Crystal	Theory	n-type barrier height [eV]
Si-terminated La<sub>2</sub>SiO<sub>5</sub>(010) covered by Ir(001)	ML-r2SCAN+rVV10 with HSE06 band edges	2.9
YOF(0001) covered by Pb(001)	ML-r2SCAN+rVV10 with HSE06 band edges	2.9
LiCl(001) covered by Tl(0001)	ML-r2SCAN+rVV10 with HSE06 band edges	3.3
baddeleyite-type HfO<sub>2</sub>(−111) covered by Pd(111)	ML-r2SCAN+rVV10 with HSE06 band edges	2.6